# Estimates from a network trained on simulations for materials that may not exist (not first-principles results)

Calculations on TbHP4O12 [P2_1/c, no. 14] with ML-r2SCAN (remark: without LO-TO splitting) yield a highest zone-center phonon frequency of 2545 cm⁻¹.